Estimates, from a fitted model

Columns: ML-estimated energy of formation [eV/atom]; ML-estimated bulk modulus [GPa]
ErNb2, -0.02 107
NbSi3, -0.45 169
P13S34, -0.24 10.2
K8Pr3Cd2As7, -0.82 29.6
Cs4CdBr6, -1.86 12.2
Hf2Cr7 (C2/m, no. 12), -0.03 153
Sm6ZnS10, -2.18 76
Ce2Sn, -0.68 46.3